Surrogate-model predictions

- 4H-carborundum (P6_3mc, #186), potassium interstitial complexed with fluorine replacing carbon: ML-DFT-HSE06 (remark: shallow levels aren't counted) trap level Et − Ev (+/0) 2.34 eV